Estimated by a model fitted to DFT

At the ML-HSE06 level, the complex formed by chlorine on the phosphorus site and tantalum on the indium site in InP (indium(III) phosphide) shows a binding energy (positive if they attract) (Cl_P(0) + Ta_In(+1) → Cl_P–Ta_In(+1)) of 0.69 eV.
According to ML-HSE06, interstitial indium (In_i) diffusion in monoclinic hafnium dioxide (q = +1) has a migration barrier of 2.17 eV.
At the estimated HSE06 level, the complex formed by arsenic on the nitrogen site and manganese on the silicon site in β-trisilicon tetranitride shows a binding energy (positive if they attract) (As_N(0) + Mn_Si(0) → As_N–Mn_Si(0)) of 1.2 eV.
At the estimated HSE06 level, the complex formed by niobium on the silicon site and yttrium on the silicon site in alpha-quartz silicon dioxide (remark: shallow levels aren't counted) shows a transition level above valence band (-1/-2) of 6.82 eV.
According to ML-predicted HSE06, the complex formed by fluorine on the arsenic site and molybdenum on the gallium site in GaAs (gallium(III) arsenide) has a binding energy (positive if they attract) (F_As(0) + Mo_Ga(0) → F_As–Mo_Ga(0)) of 1.09 eV.
At the ML-estimated HSE06 level, Be on Ga's site next to interstitial Cu in β-Ga2O3 (space group C2/m) shows a binding energy (positive if they attract) (between neutral defects) of 4.09 eV.
According to ML-estimated HSE06, Al on B's site next to Cd on B's site in h-BN (space group P63/mmc) (remark: shallow levels aren't counted) has a transition level above valence band (+1/0) of 0.79 eV.
According to surrogate HSE06, the complex formed by indium on the zirconium site and potassium on the zirconium site in monoclinic zirconium oxide has a binding energy (positive if they attract) (Fermi level at the host's own trapped hole's level) of 0.5 eV.
According to ML-predicted HSE06, the complex formed by beryllium on the calcium site and oxygen on the fluorine site in fluorite calcium difluoride has a binding energy (positive if they attract) (Be_Ca(0) + O_F(-1) → Be_Ca–O_F(-1)) of 0.76 eV.
At the ML-HSE06 level, Al on Ge's site next to S on Ge's site in zinc-blende SiGe (space group F-43m) (an ordered alloy) (remark: shallow levels aren't counted) shows a transition level above valence band (0/-1) of 0.96 eV.
At the surrogate HSE06 level, C on O's site next to interstitial F in rutile SnO2 (space group P42/mnm) (remark: shallow levels aren't counted) shows a transition level above valence band (+3/+1) of 1.77 eV.
At the ML-predicted HSE06 level, the complex formed by nitrogen on the oxygen site and rhenium on the cerium site in ceria (cerium(IV) oxide) (space group Fm-3m) (remark: shallow levels aren't counted) shows a transition level above valence band (-1/-2) of 3.4 eV.
At the ML-HSE06 level, a vacancy of Si next to interstitial Cu in 4H-SiC (space group P63mc) (remark: shallow levels aren't counted) shows a transition level above valence band (-1/-2) of 2.15 eV.
At the surrogate r2SCAN level, interstitial silicon (Si_i) diffusion in CdTe (cadmium(II) telluride) (q = +2) shows a migration barrier of 0.81 eV.
According to ML-HSE06, Mg on B's site next to Ti on B's site in cubic BAs (space group F-43m) has a binding energy (positive if they attract) (between neutral defects) of 1.53 eV.
According to ML-r2SCAN, Ru migration by the vacancy mechanism in Ni (space group Fm-3m) (fcc, on Ni's site, paired with a vacancy of Ni) has a migration barrier of 1.44 eV.